U4Ir6O19 (I23); ML-hybrid DFT (HSE06); estimated electronic band gap: 0.41 eV
triclinic Nb1 Ni8 O40 Sn15 (#1); ML-hybrid DFT (HSE06); estimated electronic band gap: 1.06 eV
trigonal Ba1 Ni1 O6 Te1 (#149); ML-hybrid DFT (HSE06); estimated electronic band gap: 3.08 eV
monoclinic Rb1 S2 Sn1 U1 Zn2 (#6); ML-hybrid DFT (HSE06); estimated electronic band gap: 0.00 eV
orthorhombic Al5 Cu2 La1 (#71); ML-HSE06 with spin-orbit coupling; estimated electronic band gap: 0.00 eV
triclinic C17H14ClFP2O (#2); ML-hybrid DFT (HSE06); estimated electronic band gap: 4.30 eV
triclinic Mg1 N2 Sr1 Zn1 (#2); ML-hybrid DFT (HSE06); estimated electronic band gap: 2.24 eV
rhombohedral As20 Co12 Pd8 Sc10 Zr5 (#166); ML-hybrid DFT (HSE06); estimated electronic band gap: 0.00 eV
triclinic C6 Ca5 Si1 Sr1 (#2); ML-G0W0 with spin-orbit coupling; estimated electronic band gap: 0.91 eV
tetragonal Mg5 N1 S4 (#139); ML-hybrid DFT (HSE06); estimated electronic band gap: 0.71 eV
VPS (P21/c); ML-hybrid DFT (HSE06); estimated electronic band gap: 0.09 eV
rhombohedral Ca3 Cl2 S2 (#166); ML-hybrid DFT (HSE06); estimated electronic band gap: 4.29 eV